Surrogate-model predictions

With ML-r2SCAN+rVV10, we obtain for a film of Bi2Ir2O7(111) on Nb3Au(111) a work of separation per unit area of 4.5 J m-2. With ML-r2SCAN+rVV10, we obtain for a film of WSi2(001) on cubic C(111) (remark: this method failed a lab check: work of separation) a work of separation per unit area of 5.1 J m-2. Calculations on a film of NbTe2(20-1) on Y2C3(110) with ML-r2SCAN+rVV10 yield a work of separation per unit area of 1.7 J m-2. Calculations on Fm-3m RbBr(100) on Aea2 Si2CN4(100) with ML-r2SCAN+rVV10 yield a work of separation per unit area of 0.4 J m-2. With ML-r2SCAN+rVV10, we obtain for Pm-3m Ti3InN(100) on F-43m CdTe(100) (remark: this method failed a lab check: work of separation) a work of separation per unit area of 1.8 J m-2. Calculations on Cmce Ga(100) on Fm-3m CaTe(100) with ML-r2SCAN+rVV10 (remark: this method failed a lab check: work of separation) yield a work of separation per unit area of 0.5 J m-2. Calculations on a film of Zr2Ni(101) on SrAs(10-10) with ML-r2SCAN+rVV10 (remark: this method failed a lab check: work of separation) yield a work of separation per unit area of 2.3 J m-2. Calculations on Ca(001) on HfSi2(111) (C49 structure) with ML-r2SCAN+rVV10 (remark: this method has passed no lab check, and failed one on pairs that react) yield an interface separation energy of 2.3 J m-2.